Provenance: each value below was estimated by a machine-learned model emulating the named method, and none was calculated or measured. Some random noise has been added.

The surrogate HSE06 value of the neutral-pair binding energy (positive when the pair is more stable than its separate neutral parts) for Ge with the Cl-on-Ge substitution sitting right next to a single Ta interstitial is 2.57 eV.
Surrogate HSE06 | a vacancy decorated with one As and one In on adjacent substitutional sites in silicon (remark: all defects neutral) | overall binding energy | about 3.5 eV
The binding energy (energy released when two neutral defects form a neutral pair) that surrogate HSE06 assigns to a defect pair in germanium with the Ag_i defect next to a substitutional Te atom is 0.68 eV.
For Y on the Si sublattice next to interstitial Cu in SiGe, ordered as zinc blende (the real alloy is random) (remark: all defects neutral), the binding energy expected from surrogate HSE06 is 2.46 eV.
Surrogate HSE06 incremental interstitial binding energy for the complex formed when a single Li interstitial joins the As4V complex in germanium (remark: all defects neutral): 1.8 eV.
The surrogate HSE06 functional places the pair binding energy (neutral charge states, negative if unbound) for one Pt atom in an interstitial position and substitutional Br on the Ge site on neighbouring sites in SiGe at about 1.99 eV.
System: germanium with Ta occupying one Ge site sitting right next to one Mg atom in place of a host Ge atom; functional: surrogate HSE06; binding energy (neutral pair relative to its separate neutral parts, positive if bound): 1.85 eV.
